ML-r2SCAN gives Sr6Hf9Ti3N20 [P2/m] a hole effective mass of 0.72 m0.